According to ML-r2SCAN, tetragonal ZrSc₄Co₅ intermetallic (space group P4/mmm, tetragonal) has an elastic constant (C12) of 60 GPa.